Estimated by a model fitted to DFT

ML-DFT (r2SCAN) gives W_i migration in STO (I4/mcm) (tetragonal, charge state +2) a migration barrier of 1.92 eV.

ML-predicted hybrid DFT (HSE06) gives interstitial vanadium diffusion in cadmium telluride (F-43m) (zinc-blende, charge state +3) a migration barrier of 1.11 eV.

estimated DFT (r2SCAN) gives H migration by the interstitial mechanism in SnO2 (P42/mnm) (rutile, charge -1) a migration barrier of 0.67 eV.

surrogate DFT (r2SCAN) gives I_i migration in silicon carbide (P63mc) (4H, charge state +1) a migration barrier of 1.88 eV.

surrogate hybrid DFT (HSE06) gives N_i migration in silica (P3221) (α-quartz, charge state +3) a migration barrier of 1.36 eV.

ML-DFT (r2SCAN) predicts that P_i migration in magnesium oxide (Fm-3m) (rock-salt, charge state +1) has a migration barrier of 1.24 eV.

estimated DFT (r2SCAN) gives W_i migration in zinc sulphide (F-43m) (zinc-blende, charge state 0) a migration barrier of 1.24 eV.

estimated DFT (r2SCAN) predicts that migration of the Re_N–Va_N pair in titanium nitride (Fm-3m) (rock-salt) has a migration barrier of 3.79 eV.

surrogate DFT (r2SCAN) predicts that N_i migration in zirconium dioxide (P21/c) (monoclinic, charge state +1) has a migration barrier of 2.45 eV.

ML-estimated DFT (r2SCAN) predicts that S migration by the interstitial mechanism in ZnTe (F-43m) (zinc-blende, charge 0) has a migration barrier of 0.55 eV.

ML-estimated hybrid DFT (HSE06) predicts that Co_i migration in aluminum arsenide (F-43m) (zinc-blende, charge state 0) has a migration barrier of 0.39 eV.

ML-estimated DFT (r2SCAN) gives Pd migration by the vacancy mechanism in TaC (Fm-3m) (rock-salt, on C's site, paired with a vacancy of C) a migration barrier of 3.9 eV.